Estimated by a model fitted to DFT

Q: What does ML-predicted r2SCAN+rVV10 give for Ta2Se(001) grown on Fe4N(100)?
A: The interface separation energy is 1.73 J m-2.

Task: estimate the ML-predicted r2SCAN+rVV10 result for TiS2(0001) grown on CaPtF6(01-12).
Answer: interface separation energy 0.21 J m-2

Task: estimate the ML-predicted r2SCAN+rVV10 result for Pt2Ge3(201) grown on HfTe2(0001).
Answer: interface separation energy 0.55 J m-2

Task: estimate the ML-predicted r2SCAN+rVV10 result for TaB2(10-12) grown on AgGaTe2(110) (remark: this method failed a lab check: work of separation).
Answer: interface separation energy 2.05 J m-2

Task: estimate the ML-predicted r2SCAN+rVV10 result for Ta2B(101) grown on CuBS2(103) (remark: this method failed a lab check: work of separation).
Answer: interface separation energy 3.15 J m-2

Task: estimate the ML-predicted r2SCAN+rVV10 result for P63/mmc Cd(0001) on R-3m B6O(10-11) (remark: this method failed a lab check: work of separation).
Answer: interface separation energy 1.82 J m-2

Q: What does ML-predicted r2SCAN+rVV10 give for Ru(0001) on SiO2(111) (α-cristobalite structure) (remark: this method failed a lab check: a work of adhesion's change between two substrates)?
A: The work of interfacial separation per unit area is 1.03 J m-2.

Q: What does ML-predicted r2SCAN+rVV10 give for I4/mcm Ta2Ni(110) on Pnna SnWO4(010) (remark: this method failed a lab check: work of separation)?
A: The interface separation energy is 2.48 J m-2.

Task: estimate the ML-predicted r2SCAN+rVV10 result for Mg(10-11) grown on Cu6Sn5(110).
Answer: interface separation energy 1.77 J m-2

Task: estimate the ML-predicted r2SCAN+rVV10 result for P63/mmc Ti3SiC2(10-12) on P42/mnm CrO2(100).
Answer: interface separation energy 3.39 J m-2

Task: estimate the ML-predicted r2SCAN+rVV10 result for Bi(0001) bonded to Ta3N5(110) (remark: this method failed its lab check).
Answer: work of interfacial separation per unit area 0.57 J m-2

Q: What does ML-predicted r2SCAN+rVV10 give for Li(100) grown on LaCd(110)?
A: The interface separation energy is 1.22 J m-2.

Task: estimate the ML-predicted r2SCAN+rVV10 result for Au(100) grown on Na2PtO2(010) (remark: this method failed a lab check: work of separation).
Answer: interface separation energy 1.3 J m-2

Q: What does ML-predicted r2SCAN+rVV10 give for BaO(100) grown on Cu2ZnSnS4(100)?
A: The interface separation energy is 0.6 J m-2.

Q: What does ML-predicted r2SCAN+rVV10 give for YbHg(110) grown on WSi2(101)?
A: The interface separation energy is 2.42 J m-2.

Task: estimate the ML-predicted r2SCAN+rVV10 result for ZrPtGe(001) grown on Tl2PtCl6(111) (remark: this method failed a lab check: work of separation).
Answer: interface separation energy 1.1 J m-2